Task: estimate the ML-r²SCAN+rVV10 result for tetragonal Ho2Si3O3N4 in P-421m, tetragonal (remark: 4f levels left out).
Answer: predicted least direct gap 3.76 eV

Q: What does ML-r²SCAN give for CdInAsS in Pmn21?
A: The predicted least direct gap is 0.56 eV.